Estimated by a model fitted to DFT

| formula | space group | system | method | remark | result |
|---|---|---|---|---|---|
| ordered Hf₀.₅Zr₀.₅O₂ | Pc | pair made of a beryllium-for-zirconium substitution and a tantalum-for-hafnium substitution (Be_Zr–Ta_Hf), ordered alloy | surrogate HSE06 hybrid DFT | - | pairing energy (Be_Zr′′ + Ta_Hf′ ⇌ (Be_Zr-Ta_Hf)′′′, isolated defects minus complex) 0.02 eV |
| MgO | - | pair made of a copper-for-magnesium substitution and a nitrogen-for-oxygen substitution (Cu_Mg–N_O) | surrogate HSE06 hybrid DFT | - | pairing energy (Cu_Mg′ + N_O′ ⇌ (Cu_Mg-N_O)′′, isolated defects minus complex) -0.14 eV |
| zinc-blende BN | - | Cu on B's site next to interstitial Cl | ML-predicted HSE06 hybrid DFT | shallow levels aren't counted | donor ionization energy (1+/0) 5.26 eV |
| monoclinic ZrO2 | P21/c | In on Zr's site next to Zn on Zr's site | ML-estimated HSE06 hybrid DFT | - | pairing energy (neutral pair from neutral constituents, isolated defects minus complex) 0.99 eV |
| α-Al₂O₃ | R3̄c | pair made of a silicon-for-aluminum substitution and a silicon-for-oxygen substitution (Si_Al–Si_O) | estimated HSE06 hybrid DFT | - | pairing energy (Si_Al′ + Si_O′′ ⇌ (Si_Al-Si_O)′′′, isolated defects minus complex) 1.65 eV |
| InGaZnO4 | P2/m | Zn on Ga's site next to a vacancy of Zn, an ordered alloy | ML-predicted HSE06 hybrid DFT | - | pairing energy (Fermi level at the valence band maximum, isolated defects minus complex) 0.71 eV |
| zinc-blende BAs | - | diffusion of interstitial zirconium, 4+ charge state | ML-r2SCAN meta-GGA | - | migration barrier 2.9 eV |
| zinc-blende Si₀.₅Ge₀.₅ | - | pair made of a cobalt-for-germanium substitution and sodium in an interstitial position (Co_Ge–Naᵢ), ordered alloy | surrogate HSE06 hybrid DFT | shallow levels aren't counted | (1+/0) charge transition level above the VBM 0.33 eV |